Machine-learning estimates for real and hypothetical materials.

Calculations on Rh6Zn5Sn (Cmmm) with ML-DFT (PBEsol) yield a bulk resistivity at room temperature of 4.60 μΩ·cm.

Calculations on Po4RuRh3O4 (Pmc2_1) with ML-DFT (PBEsol) yield a bulk resistivity at room temperature of 53 μΩ·cm.

Calculations on LiZnPt (Cmcm) with ML-r2SCAN meta-GGA yield a bulk resistivity at room temperature of 10.3 μΩ·cm.

Calculations on BaPtSn2 (R-3m) with ML-r2SCAN meta-GGA yield a bulk resistivity at room temperature of 30.1 μΩ·cm.

With ML-r2SCAN meta-GGA, we obtain for Sc5B4N2H2 (R3m) a bulk resistivity at room temperature of 20.0 μΩ·cm.

With ML-DFT (PBEsol), we obtain for Y3Tl3CdHg2 (P6_3/mmc) a bulk resistivity at room temperature of 60 μΩ·cm.

Calculations on Li2Al5Cd5 (C2/m) with ML-r2SCAN meta-GGA yield a bulk resistivity at room temperature of 10.8 μΩ·cm.

Calculations on NbVB2 (Amm2) with ML-r2SCAN meta-GGA yield a bulk resistivity at room temperature of 12.5 μΩ·cm.

With ML-r2SCAN meta-GGA, we obtain for SrNi6Mg4 (P-6m2) a bulk resistivity at room temperature of 17.0 μΩ·cm.

Calculations on Ta2Cu2CN2 (P4mm) with ML-DFT (PBEsol) yield a bulk resistivity at room temperature of 19.0 μΩ·cm.

Calculations on Hf6Zr5Si4 (P4/mmm) with ML-r2SCAN meta-GGA yield a bulk resistivity at room temperature of 60 μΩ·cm.

Calculations on SnGeC (C2/m) with ML-r2SCAN meta-GGA yield a bulk resistivity at room temperature of 24.5 μΩ·cm.

Calculations on Nb9In7Ga2 (P6/mmm) with ML-DFT (PBEsol) yield a bulk resistivity at room temperature of 50 μΩ·cm.

Calculations on YbAcS3 (Cmcm) with ML-PBEsol+SOC yield a bulk resistivity at room temperature of 88 μΩ·cm.

Calculations on Y2Mg2HgPb (C2) with ML-DFT (PBEsol) yield a bulk resistivity at room temperature of 53 μΩ·cm.

Calculations on Zr4MnPd (P4/mcc) with ML-r2SCAN meta-GGA yield a bulk resistivity at room temperature of 139 μΩ·cm.